Machine-learning estimates for possibly hypothetical materials (not first-principles results).

ML-DFT-r2SCAN run on CoIn3 on GaN(000-1) finished: interfacial energy = 1.18 J/m²
ML-DFT-r2SCAN run on Ti2CuS in Cmcm, (150) surface finished: surface energy per unit area = 1.36 J/m²
ML-r2SCAN+rVV10 run on hexagonal Hf2N2S (10-10) covered by Nb5Se4 (110) (remark: this method failed a lab check) finished: work of separation = 0.87 J/m²
ML-r2SCAN with HSE06 band edges run on Li2In2SeS3 in C2, Se monovacancy (V_Se) (remark: further charges may be stable) finished: acceptor ionization energy (0/1-) = 2.86 eV
ML-DFT-r2SCAN run on Na7Mg3In4Mo7 in Pmma finished: bulk resistivity at room temperature = 36.9 μΩ-cm
ML-DFT-r2SCAN run on TiB contact to α-Ga2O3 (0001) finished: interfacial energy = -2.75 J/m²
ML-DFT-r2SCAN run on (211)-oriented Ca8Al12O24TeSe surface in P-43m finished: surface energy per unit area = 1.38 J/m²
ML-DFT-r2SCAN run on Cs3TlHf2O6 in Ama2 finished: estimated E_gap = 3.60 eV
ML-r2SCAN with hybrid band edges run on a-Al0.9Si0.1O1.55/GaAs stack (remark: a learned potential made the glass; this method failed a lab check) finished: conduction band offset (Al0.9Si0.1O1.55 minus GaAs) = 2.42 eV
ML-DFT-r2SCAN run on Pd with Ga in solid solution (900 K) finished: GB segregation free energy = -0.25 eV
ML-r2SCAN on a learned potential's paths run on Ba3O(CO4) in I4/mcm, O diffusion via vacancies, ion charge: 2, path: the easiest finished: E_mig = 0.47 eV
ML-r2SCAN+U run on (01-1)-oriented ZnVP2O7 surface in P-1 finished: IP = 4.76 eV
ML-DFT-HSE06 run on SrCaNd2Er2O8 in Pnma, O monovacancy (V_O) (remark: further charges may be stable; 4f levels left out) finished: (1+/0) level relative to the valence band maximum = 4.12 eV
ML-r2SCAN+rVV10 run on Ga4SnSb2S in I-42m finished: formation enthalpy = -0.22 eV per atom
ML-DFT-HSE06 run on SbSiTe3 in P-31m finished: high-frequency dielectric constant ε∞ = 14.5
ML-DFT-r2SCAN run on MgPdP in F-43m, Pd_P + P_Pd antisite pair, charge: 0 finished: swap energy ΔE_swap for two nearby atoms = 1.39 eV